A fitted model's guesses for real and hypothetical materials (not first-principles results)

| Compound | Space group | Method | Electron effective mass m* [m_e] |
|---|---|---|---|
| MnTi$_{5}$Nb$_{18}$O$_{36}$ | P3, #143 | ML-r²SCAN+U | 10.7 |
| BiMn$_{2}$Cl$_{6}$ | P$\bar{3}$1m, #162 | ML-r²SCAN+U | 1.44 |
| LiVAgTeO$_{6}$ | P$\bar{1}$, #2 | ML-DFT (r2SCAN) | 4.0 |
| Cs$_{4}$Rb$_{2}$Ge$_{10}$O$_{23}$ | P1, #1 | ML-DFT (r2SCAN) | 0.47 |
| Sr$_{2}$La$_{2}$MgTi$_{3}$O$_{12}$ | P1, #1 | ML-DFT (r2SCAN) | 1.01 |
| H$_{29}$C$_{14}$S$_{9}$N$_{5}$ | P2$_{1}$/c, #14 | ML-r²SCAN+rVV10 | 6.9 |
| ZnBeSn$_{2}$N$_{4}$ | Pmn2$_{1}$, #31 | ML-HSE06 with spin-orbit coupling where it matters | 0.188 |
| K$_{3}$TcF$_{6}$ | I222, #23 | ML-DFT (r2SCAN) | 28 |
| Na2In2Al2P4O16(OH)2 | P21/c | ML-DFT (r2SCAN) | 0.50 |
| La$_{2}$AgCuO$_{2}$S$_{2}$ | P$\bar{4}$m2, #115 | ML-DFT (r2SCAN) | 0.41 |
| CsSr$_{2}$Sb$_{3}$O$_{10}$ | P4/mmm, #123 | ML-DFT (r2SCAN) | 0.31 |
| ScNb$_{3}$(PO$_{4}$)$_{6}$ | R3, #146 | ML-DFT (r2SCAN) | 7.5 |
| FrK$_{7}$Co$_{10}$O$_{20}$ | I$\bar{4}$2m, #121 | ML-r²SCAN+U | 12.1 |
| Cr2PdTeO8 | Cmmm | ML-r²SCAN+U | 1.71 |
| C$_{28}$H$_{12}$Cl$_{4}$N$_{4}$O$_{2}$S$_{2}$ | R3, #146 | ML-r²SCAN+rVV10 | 6.2 |
| Sr6Sb2O11 | P1 | ML-DFT (r2SCAN) | 0.45 |